Compound & Symmetry & Functional & Elastic constant C44 [GPa] \\
\hline
Si3Ni3Ag2Ge4Au2 & P-62m, no. 189 & ML-r²SCAN & 27 \\